Machine-learning estimates, not calculations

With surrogate HSE06, we obtain for a sodium interstitial beside a vacant nitrogen site in h-BN (P63/mmc) (remark: shallow levels aren't counted) a -1/-2 ionization level above the VBM of 5.39 eV.